According to ML-r2SCAN, Sr2LaGe2P4N (P1) has a r2SCAN-calculated ε_inf of 8.9.
At the ML-r2SCAN+U level, the (001) surface of K2WO4 (C2/m) shows a surface energy σ of 0.24 J/m².
According to ML-r2SCAN+rVV10, 36.1Ta2O5–46.3TeO2–17.7SiO2 glass (mol%) (remark: a learned potential made the glass) has a formation energy of -2.41 eV/atom.
According to an ML model of the study of a defect (r2SCAN+rVV10, against HSE06's band edges), a Bi vacancy in Bi3ScO6 (R-3, No. 148) (remark: further charges may be stable) has an E_form (mid-gap Fermi level, growth conditions favoring the defect) of 0.47 eV.
According to ML-r2SCAN+rVV10, a neutral Mg vacancy in MgCd3S4 (P-43m, No. 215) (Mg-rich regime) has an energy of formation of 6.33 eV.
According to ML-r2SCAN, 78.8SiO2–13.9Sc2O3–7.3Y2O3 glass (mol%) (remark: a learned potential made the glass) has a formation energy of -3.17 eV/atom.
At the ML-r2SCAN level, crystalline HfW deposited on a-Al2O3 (remark: a learned potential made the glass; this method failed a lab check) shows a WF_eff of 3.83 eV.
According to ML-r2SCAN+rVV10, ML SnSe2 in contact with Au (110) has a work of separation without relaxation of 0.99 J/m².
At the ML-r2SCAN level, 51.6SiO2–40.9MgO–7.5Al2O3 glass (mol%) (remark: a learned potential made the glass) shows a formation energy of -2.96 eV/atom.
At the ML-r2SCAN+rVV10, quasi-harmonic to first order level, Tl2Mn2VSe4 (Pbca, No. 61) shows a mean linear thermal expansion coefficient at 300 K from r2SCAN of 17.8 ppm/K.
According to ML-HSE06 + spin-orbit coupling, In0.875Ga0.125As0.3125P0.6875/In0.625Ga0.375As0.125P0.875 grown on InP(001) (remark: this method failed a lab check) has a conduction band offset of the second layer with respect to the first layer of 0.18 eV.
According to ML-DD-r2SCANH with spin-orbit coupling, AuHg2AlS4 (I-42m, No. 121) has an estimated band-gap energy of 1.10 eV.
According to ML-r2SCAN+rVV10 with HSE06 band edges, a P vacancy in RbBiP2S6 (P21, No. 4) (in the growth limit that most favours this defect) (remark: further charges may be stable) has a midgap formation energy of 1.38 eV.
According to ML-HSE06, SbCuNiS3 (P212121, No. 19) has an estimated band-gap energy of 1.34 eV.
According to ML-r2SCAN+U+rVV10, SCoI4 (Pbcm, No. 57) has a hole effective mass m_h* of 1.73 m_0.
At the ML-r2SCAN with HSE06 band edges level, a La antisite on the Bi site in La9Al2Tl2Bi3O22 (Cmcm, No. 63) (in the growth limit that most favours this defect) (remark: further charges may be stable) shows a midgap formation energy of 0.10 eV.